Surrogate-model predictions

{"compound": "P6/mmm NbB2(10-11) on Cmce CoGe2(201)", "method": "ML-predicted r²SCAN+rVV10", "work of separation [J/m²]": 2.69}
{"compound": "rhombohedral Ni₃S₂ (10-11) deposited on rhombohedral SmSI (0001)", "method": "ML-predicted r²SCAN+rVV10", "remark": "this method failed a lab check: work of separation", "work of separation [J/m²]": 0.33}
{"compound": "Fd-3m C(111) on I-42d CuPN2(100)", "method": "ML-predicted r²SCAN+rVV10", "work of separation [J/m²]": 3.85}
{"compound": "Pm-3m Fe4N(111) on Fm-3m Co(111)", "method": "ML-predicted r²SCAN+rVV10", "work of separation [J/m²]": 5.08}
{"compound": "hexagonal MoC (11-20) deposited on hexagonal close-packed Lu (10-10)", "method": "ML-predicted r²SCAN+rVV10", "work of separation [J/m²]": 3.84}
{"compound": "cubic Laves phase ZrW₂ (110) deposited on monoclinic Pt₃Si (10-1)", "method": "ML-predicted r²SCAN+rVV10", "work of separation [J/m²]": 5.52}
{"compound": "Ti (0001) coating on BaWO₄ (001)", "method": "ML-predicted r²SCAN+rVV10", "remark": "this method failed a lab check: a work of adhesion's change between two substrates", "work of separation [J/m²]": 2.08}
{"compound": "tetragonal CoPt (001) deposited on tetragonal Nb₅Ge₃ (110)", "method": "ML-predicted r²SCAN+rVV10", "work of separation [J/m²]": 4.95}